Estimates for ideal, clean interfaces

{"compound": "film of cubic ThN(100) on cubic NaF(100)", "method": "ML-r²SCAN+rVV10", "remark": "this method failed a lab check: work of separation", "work of separation [J/m²]": 0.52}
{"compound": "TiAl-terminated Ti3AlN(001) (antiperovskite type) with a Sr(001) overlayer", "method": "ML-r²SCAN+rVV10", "remark": "this method has passed no lab check, and failed one on pairs that react", "work of separation [J/m²]": 1.2}
{"compound": "film of hexagonal Nb2GaC(0001) on orthorhombic BaSiO3(001)", "method": "ML-r²SCAN+rVV10", "remark": "this method failed a lab check: work of separation", "work of separation [J/m²]": 0.98}
{"compound": "P6/mmm HfB2(0001) on I4/mmm TaNi2(001)", "method": "ML-r²SCAN+rVV10", "work of separation [J/m²]": 5.47}
{"compound": "P42/mnm SnO2(100) on F-43m LiZnP(110)", "method": "ML-r²SCAN+rVV10", "work of separation [J/m²]": 1.37}
{"compound": "Ba(110) on Si3N4(10−10) (β-silicon nitride structure)", "method": "ML-r²SCAN+rVV10", "remark": "this method failed its lab check", "work of separation [J/m²]": 1.43}
{"compound": "P6422 TaSi2(0001) on P63/mmc InSe(0001)", "method": "ML-r²SCAN+rVV10", "remark": "this method failed a lab check: work of separation", "work of separation [J/m²]": 0.68}
{"compound": "film of monoclinic Pt3Si(10-1) on tetragonal CuInS2(110)", "method": "ML-r²SCAN+rVV10", "remark": "this method failed a lab check: work of separation", "work of separation [J/m²]": 1.59}
{"compound": "film of hexagonal NbN(10-10) on orthorhombic HfSi2(010)", "method": "ML-r²SCAN+rVV10", "work of separation [J/m²]": 3.08}
{"compound": "film of rhombohedral Y2C(0001) on hcp Er(0001)", "method": "ML-r²SCAN+rVV10", "work of separation [J/m²]": 2.19}
{"compound": "film of cubic LaPb3(100) on cubic Ta3Al2C(100)", "method": "ML-r²SCAN+rVV10", "work of separation [J/m²]": 2.55}
{"compound": "film of fcc Au(111) on monoclinic MnPS3(001)", "method": "ML-r²SCAN+rVV10", "remark": "this method failed a lab check: work of separation", "work of separation [J/m²]": 0.47}
{"compound": "film of cubic LaZn(100) on cubic TiIr3(110)", "method": "ML-r²SCAN+rVV10", "work of separation [J/m²]": 4.45}
{"compound": "film of cubic YZn(100) on orthorhombic antiperovskite Ba3GeO(010)", "method": "ML-r²SCAN+rVV10", "remark": "this method failed a lab check: work of separation", "work of separation [J/m²]": 1.04}
{"compound": "P63/mmc Ti(0001) on Pm-3m LaPd3(111)", "method": "ML-r²SCAN+rVV10", "work of separation [J/m²]": 3.65}
{"compound": "Fdd2 PdF4(100) on Fm-3m RbF(100)", "method": "ML-r²SCAN+rVV10", "work of separation [J/m²]": 0.57}